Output of a DFT surrogate for real and hypothetical materials

When Rh15Ni4Co4V5Sc12 [P31m, trigonal] is calculated with ML-r2SCAN meta-GGA, the bulk modulus is 165 GPa.
We ran ML-r2SCAN meta-GGA on TcCu2Cd6Te3I6Cl6 [P212121, orthorhombic] and found that its bulk modulus is 16 GPa.
We ran ML-r2SCAN meta-GGA on ZrInAl [I41/amd] and found that its bulk modulus is 101 GPa.
When CoLaSi [Pnma, orthorhombic] is calculated with ML-r2SCAN meta-GGA, the bulk modulus is 70 GPa.